{"formula": "amorphous Y90Zn10 oxynitride with 82% N", "xc": "ML-r2SCAN+rVV10", "remark": "a learned potential made the glass", "density [g/cm³]": 5.09}
{"formula": "Cu2Si2O5", "sg": "Pmna", "xc": "ML-r2SCAN+U, with HSE06's ε∞", "static dielectric constant": 4.96}
{"formula": "1L MoSi₂N₄ supported on NbS₂", "xc": "ML-r2SCAN+rVV10", "unrelaxed work of separation [J/m²]": 0.32}
{"formula": "tetragonal Mo₆Sc₅N₉", "sg": "I4₁/amd", "xc": "ML-r2SCAN", "resistivity at 300 K [μΩ cm]": 63}
{"formula": "trigonal Al₂TaHf₃C₂", "sg": "P3m1", "case": "(112̄0) surface", "xc": "ML-RPBE", "adsorption energy of H by RPBE [eV]": -1.03}
{"formula": "amorphous tin gallium silicon hafnium oxide (Ga/(Sn+Ga+Si+Hf) = 0.29, Si/(Sn+Ga+Si+Hf) = 0.22, Hf/(Sn+Ga+Si+Hf) = 0.06)", "xc": "ML-r2SCAN+rVV10", "remark": "a learned potential made the glass", "Young's modulus [GPa]": 109}
{"formula": "amorphous zinc aluminum indium oxide (Al/(Zn+Al+In) = 0.15, In/(Zn+Al+In) = 0.13)", "xc": "ML-r2SCAN+rVV10", "remark": "a learned potential made the glass", "Young's modulus [GPa]": 97}
{"formula": "MoB₂ (101̄4) covered by Ni (001)", "xc": "ML-r2SCAN+rVV10", "remark": "this method failed a lab check", "work of separation [J/m²]": 4.30}
{"formula": "a-SiO₂/a-HfO₂ interface with Sr–Sn oxide interlayer (cation ratio 50:50)", "xc": "ML-r2SCAN", "remark": "a learned potential made the glass; this method failed a lab check; the HfO2 is largely crystalline", "threshold shift [V]": -0.636}
{"formula": "amorphous Si55Sr32Ti13 oxide", "xc": "ML-r2SCAN+rVV10", "remark": "a learned potential made the glass", "density [g/cm³]": 3.32}
{"formula": "BeO", "sg": "P42/mnm", "case": "S on O's site", "xc": "ML-r2SCAN with HSE06 band edges", "remark": "further charges may be stable", "transition level above valence band (0/-1) [eV]": 8.00}
{"formula": "triclinic Li₂Cs₂GeO₄", "sg": "P1̄", "xc": "ML-HSE06", "electronic permittivity": 2.88}
{"formula": "C4H5IO2S2", "sg": "P212121", "xc": "ML-r2SCAN+rVV10", "formation energy [eV/atom]": -0.24}
{"formula": "AlGaSb₂ (001)/RhAs interface", "xc": "ML-r2SCAN", "interface energy [J/m²]": 0.25}
{"formula": "1L MoSe₂ supported on Td-WTe₂", "xc": "ML-r2SCAN+rVV10", "unrelaxed work of separation [J/m²]": 0.27}
{"formula": "tetragonal AuAg₅Nb₂Mg₂", "sg": "P4mm", "case": "(110) surface", "xc": "ML-PBEsol", "work function [eV]": 4.35}